Estimated by a model fitted to DFT

| Compound | Method | Remark | Result |
|---|---|---|---|
| P63/mmc Lu(10-11) on Fm-3m Rb2PtCl6(111) | surrogate r²SCAN+rVV10 | this method failed a lab check: work of separation | work per unit area to separate the interface into two free surfaces 2.6 J m⁻² |
| P-4m2 AlInP2(112) [zincblende (110)]/Fm-3m Tl2PtCl6(110) interface | surrogate r²SCAN+rVV10 | - | work per unit area to separate the interface into two free surfaces 0.4 J m⁻² |
| cubic ScPt$_3$(111) on top of layered LiNbO$_2$(0001) | surrogate r²SCAN+rVV10 | this method failed a lab check: work of separation | work per unit area to separate the interface into two free surfaces 1.5 J m⁻² |
| orthorhombic YSi(001) on top of orthorhombic MgGeN$_2$(010) | surrogate r²SCAN+rVV10 | this method failed a lab check: work of separation | work per unit area to separate the interface into two free surfaces 1.9 J m⁻² |
| A15 Nb$_3$Te(110) on top of monoclinic ScNbO$_4$(010) | surrogate r²SCAN+rVV10 | this method failed a lab check: work of separation | work per unit area to separate the interface into two free surfaces 2 J m⁻² |
| fluorite-type PtIn$_2$(111) on top of rhombohedral Ni$_3$S$_2$(21$\bar{3}$1) | surrogate r²SCAN+rVV10 | - | work per unit area to separate the interface into two free surfaces 1.1 J m⁻² |
| chalcopyrite MgGeP$_2$(100) on top of orthorhombic Ta$_3$N$_5$(110) | surrogate r²SCAN+rVV10 | - | work per unit area to separate the interface into two free surfaces 1.1 J m⁻² |
| I4/mmm Pt2Si(100) on Cmmm BiTi8O7(010) | surrogate r²SCAN+rVV10 | - | work per unit area to separate the interface into two free surfaces 2.6 J m⁻² |
| monoclinic Ni$_3$Sn$_4$(001) on top of orthorhombic AuSn$_4$(010) | surrogate r²SCAN+rVV10 | - | work per unit area to separate the interface into two free surfaces 1.2 J m⁻² |
| Im-3m W(100) on P63/mmc TiSe(10-10) | surrogate r²SCAN+rVV10 | - | work per unit area to separate the interface into two free surfaces 3.2 J m⁻² |
| P-3m1 Zr5Te6(10-10) on P63/mmc CaIn2P2(0001) | surrogate r²SCAN+rVV10 | this method failed a lab check: work of separation | work per unit area to separate the interface into two free surfaces 1.4 J m⁻² |
| P6422 TaSi2(0001) on Fm-3m Pd(111) | surrogate r²SCAN+rVV10 | - | work per unit area to separate the interface into two free surfaces 5.1 J m⁻² |
| AlB2-type YSi$_2$(10$\bar{1}$0) on top of hexagonal HfB$_2$(10$\bar{1}$1) | surrogate r²SCAN+rVV10 | - | work per unit area to separate the interface into two free surfaces 2.8 J m⁻² |
| hexagonal Mg(0001) on top of monoclinic La$_2$Si$_2$O$_7$(011) | surrogate r²SCAN+rVV10 | this method failed a lab check: work of separation | work per unit area to separate the interface into two free surfaces 0.9 J m⁻² |
| I4/mmm TaNi2(112) on Pm-3m KZnF3(100) | surrogate r²SCAN+rVV10 | this method failed a lab check: work of separation | work per unit area to separate the interface into two free surfaces 2.2 J m⁻² |
| fcc Pt(100) on top of L21 Co$_2$MnAl(100) | surrogate r²SCAN+rVV10 | - | work per unit area to separate the interface into two free surfaces 6 J m⁻² |
| NbN(001)–Al(111) interface | surrogate r²SCAN+rVV10 | this method has passed no lab check, and failed one on pairs that react | reversible work per unit area to separate the interface into two free surfaces 1.8 J m⁻² |
| cubic LaSe(100) on top of hexagonal Pt$_2$B(10$\bar{1}$0) | surrogate r²SCAN+rVV10 | - | work per unit area to separate the interface into two free surfaces 2.6 J m⁻² |
| P6422 TaSi2(0001) on Fm-3m PaAs(100) | surrogate r²SCAN+rVV10 | - | work per unit area to separate the interface into two free surfaces 3 J m⁻² |
| CsCl-type HoHg(110) on top of orthorhombic BaAg$_2$(011) | surrogate r²SCAN+rVV10 | - | work per unit area to separate the interface into two free surfaces 1.4 J m⁻² |
| rhombohedral PtTe(0001) on top of orthorhombic CrB(111) | surrogate r²SCAN+rVV10 | - | work per unit area to separate the interface into two free surfaces 1.3 J m⁻² |
| hexagonal ZrNi$_3$(10$\bar{1}$1) on top of C15 ScNi$_2$(110) | surrogate r²SCAN+rVV10 | - | work per unit area to separate the interface into two free surfaces 4.5 J m⁻² |
| cubic LaSn$_3$(111) on top of spinel ZnCr$_2$O$_4$(111) | surrogate r²SCAN+rVV10 | this method failed a lab check: work of separation | work per unit area to separate the interface into two free surfaces 1.4 J m⁻² |
| fcc Cu(100) on top of trigonal SrZn$_2$As$_2$(10$\bar{1}$1) | surrogate r²SCAN+rVV10 | this method failed a lab check: work of separation | work per unit area to separate the interface into two free surfaces 1.4 J m⁻² |